orthorhombic WPaKO₆ [Imma] was studied in ML-r2SCAN with spin–orbit coupling, where its r2SCAN gap with the coupling equals 2.34 eV. Within ML-r2SCAN, hexagonal Fe₁₂Ti₂₁Se₄S₄₂ [P6₃22] is found to have a unscreened plasma energy of free electrons of 1.22 eV. monoclinic HfLa₅Te₅ [C2/m] was studied in ML-r2SCAN+rVV10, where its interband ε2 (1.5 eV) equals 7.2. Within ML-r2SCAN+rVV10, orthorhombic Tl₃Pd₂Ba₃ [Cmcm] is found to have a reflectance (dip in reflectance) of 40.1 %. Na2H2N [C2/c] was studied in ML-r2SCAN, where its distance to the next valence band equals 0.005 eV. trigonal PuCaRbBr₆ [P3̄1c] was studied in ML-r2SCAN+U+rVV10, where its lead of parallel spins over the best other order equals 1 meV per magnetic atom. Mg3Pd2Au [Cmmm] was studied in ML-r2SCAN, where its permittivity at 633 nm (ε2) equals 7.3. Within ML-r2SCAN, tetragonal Zn₅MgSr [I4̄m2] is found to have a mean sound speed of 2.51 km/s.